monolayer α-In2Se3 (tetrahedral In down) on Sc(0001)
functional: ML-r2SCAN+rVV10
energy per unit area to separate the interface into unrelaxed slabs: 6.23 J/m²

Na4ZnW3O12 (No. 2), (010)-oriented surface
functional: ML-r2SCAN
ionization potential: 6.66 eV

Y7HfGa29Pt19 (No. 166)
functional: ML-r2SCAN
plasma frequency ωp: 3.29 eV

Ca4ZnHg3Te8 (No. 121)
functional: ML-r2SCAN
directionally averaged lattice thermal conductivity κl at 300 K for a monoisotopic composition (Peierls–Boltzmann equation, r2SCAN): 0.47 W/(m·K)

amorphous Ni60Ir21Ta19
functional: ML-r2SCAN
remark: a learned potential made the glass
formation energy per atom: -0.12 eV atom⁻¹

amorphous Fe–Zr–Ge (87 at.% Fe, 8 at.% Zr and 5 at.% Ge)
functional: ML-r2SCAN
remark: a learned potential made the glass
formation energy per atom: 0.07 eV atom⁻¹

ScTaON2 (No. 33)
functional: ML-HSE06
estimated energy gap: 2.92 eV

Ga3Cu (Pm-3m), (111) surface
functional: an ML model of the study of adsorption in HSE06 (starting from r2SCAN's structures)
hybrid-DFT (HSE06) adsorption energy for *H: 0.25 eV